Surrogate-model predictions

Compound  Method  Work of separation W$_{sep}$ [J/m2]
ZrCl$_2$ (0001) [R3m] on top of SiO$_2$ (101) [P4$_1$2$_1$2]  ML-predicted r²SCAN+rVV10  0.36
CoPt (101) [P4/mmm] on top of MoSi$_2$ (101) [I4/mmm]  ML-predicted r²SCAN+rVV10  3.82
NbC (100) [Fm$\bar{3}$m] on top of ScSb (100) [Fm$\bar{3}$m]  ML-predicted r²SCAN+rVV10  0.86
Cr$_2$AlC (10$\bar{1}$0) [P6$_3$/mmc] on top of LaGa$_2$ (10$\bar{1}$2) [P6/mmm]  ML-predicted r²SCAN+rVV10  2